Within ML-r2SCAN+rVV10 with HSE06 band edges, In on Mg's site in MgIn2Se2S2 [P1] (remark: further charges may be stable) is found to have a transition level above valence band (+1/0) of 2.43 eV.
Within ML-r2SCAN+rVV10, amorphous Zn–Ge–Te (14 at.% Zn, 29 at.% Ge and 57 at.% Te) (remark: a learned potential made the glass) is found to have a Young's modulus of 27.0 GPa.
BL CuCrP₂Se₆ was studied in ML-r2SCAN+rVV10 (remark: this method failed a lab check), where its work of separation equals 0.275 J/m².
Within ML-r2SCAN with HSE06 band edges, YTe/InAlAs₂(110) (remark: this method failed a lab check) is found to have an electron barrier of 0.44 eV.
Antisite Ga on the N sublattice (Ga_N) in Y₃Ga₉Sb₄N₈ [C2/c] was studied in ML-r2SCAN with HSE06 band edges (remark: further charges may be stable), where its transition level above valence band (0/-1) equals 0.53 eV.
Sc₂ZrRh [P4/mmm] was studied in ML-DFT (r2SCAN), where its formation energy equals -0.48 eV per atom.
Within ML-r2SCAN+rVV10, TiN(001) on PtCoO2(01−12) (delafossite structure) (remark: this method failed a lab check) is found to have a work of separation of 2.16 J/m².
Within an ML model of a dielectric-dependent hybrid + SOC, K0.5Na0.5TaO3/PbSnO3 on SrHf0.5Ti0.5O3(001) (remark: this method failed a lab check) is found to have a hole barrier from the first layer into the second of -0.61 eV.
Sc₃IrPd₂ [Cmm2] was studied in ML-DFT (r2SCAN) (remark: without LO-TO splitting), where its highest zone-center phonon frequency equals 255 cm⁻¹.
SrNb3Cl3F6 [C2/m] was studied in ML-DD-r2SCANH with spin-orbit coupling, where its estimated band gap equals 3.14 eV.
CsZn₅Cl₁₁ [Pmna] was studied in ML-r2SCAN+rVV10 (remark: without LO-TO splitting), where its highest zone-center phonon frequency equals 367 cm⁻¹.
Within ML-r2SCAN+rVV10, C₁₆H₂₈O₂S₂Si₄ [P1̄] is found to have a hole mass of 8.4 m_e.
Within ML-hybrid DFT (HSE06), Mn₃Zn₃In₁₅S₂₈ [C2] is found to have an estimated band gap of 1.79 eV.
GeV3OS4 [P3] was studied in ML-r2SCAN+U, where its hole mass equals 4.5 m_e.
a film of Ir(001) on tugarinovite-structured MoO₂(100) was studied in ML-r2SCAN+rVV10 (remark: this method failed a lab check), where its work of separation equals 2.44 J/m².
Within ML-r2SCAN+rVV10, the Ag(100)/1L-MoSe₂ junction is found to have a unrelaxed work of separation of 0.75 J/m².
Within ML-DFT (r2SCAN), Ca₅H₂Si₂O₈ [P2₁/c] is found to have a static dielectric constant of 12.4.
Within ML-r2SCAN with HSE06 band edges, Ca-site La (La_Ca) in Ba₂CaO₃ [Immm] (remark: further charges may be stable) is found to have a transition level above valence band (+1/0) of 3.50 eV.
Within ML-DFT (r2SCAN), Ca₆MgAl₂ [Immm] is found to have a shear modulus of 14.7 GPa.
GeNbOBr5 [Cm] was studied in ML-DFT (r2SCAN), where its formation energy equals -1.15 eV per atom.
SrSnAs₂ [C2/c] was studied in ML-hybrid DFT (HSE06), where its electronic permittivity equals 9.8.
Within ML-hybrid DFT (HSE06), N-site Zn (Zn_N) in SbN₅ [Cm] (remark: further charges may be stable) is found to have a transition level above valence band (0/-1) of 1.64 eV.
Within ML-HSE06 + SOC, the In₀.₁₂₅Al₀.₆₈₇₅Ga₀.₁₈₇₅As–AlP heterointerface, coherently strained to (001)-oriented GaAs (remark: this method failed a lab check) is found to have an electron barrier from the first layer into the second of -0.57 eV.
Within ML-DFT (r2SCAN), a Nb₃In/HfO₂ stack (remark: a learned potential made the glass; this method failed a lab check) is found to have an effective work function of 3.86 eV.